Learned estimates of DFT results for real and hypothetical materials.

ML-r2SCAN meta-GGA gives SbBa2InO5 (Ima2, no. 46) a r2SCAN-calculated gap in the absence of spin-orbit effects of 2.0 eV.
ML-r2SCAN meta-GGA predicts that Li2ZrBr6 (R-3, no. 148) has a r2SCAN-calculated gap in the absence of spin-orbit effects of 3.1 eV.
ML-r2SCAN meta-GGA predicts that Li4HBrCl2 (Pmn2_1, no. 31) has a r2SCAN-calculated gap in the absence of spin-orbit effects of 5.4 eV.
ML-r2SCAN meta-GGA gives CdHgBr2 (R-3m) a r2SCAN-calculated gap in the absence of spin-orbit effects of 2.1 eV.
ML-r2SCAN meta-GGA gives Mg2ZnS3 (Pnma) a r2SCAN-calculated gap in the absence of spin-orbit effects of 3.6 eV.
ML-r2SCAN meta-GGA predicts that Bi15Zr16AsO56 (R-3m, no. 166) has a r2SCAN-calculated gap in the absence of spin-orbit effects of 2.4 eV.
ML-r2SCAN meta-GGA predicts that KRbSe (Pnma, no. 62) has a r2SCAN-calculated gap in the absence of spin-orbit effects of 2.6 eV.
ML-r2SCAN meta-GGA predicts that C18H20F2N4O6 (P-1, no. 2) has a r2SCAN-calculated gap in the absence of spin-orbit effects of 3.3 eV.
ML-r2SCAN meta-GGA predicts that Cu2Al2SeS3 (C2) has a r2SCAN-calculated gap in the absence of spin-orbit effects of 2.0 eV.
ML-r2SCAN meta-GGA gives MgAg2(SeO3)2 (P21/m) a r2SCAN-calculated gap in the absence of spin-orbit effects of 2.8 eV.
ML-r2SCAN meta-GGA predicts that K6U2Mo2W2O21 (Amm2, no. 38) has a r2SCAN-calculated gap in the absence of spin-orbit effects of 2.4 eV.
ML-r2SCAN meta-GGA gives C25H24AgCl8O3P (P1, no. 1) a r2SCAN-calculated gap in the absence of spin-orbit effects of 3.2 eV.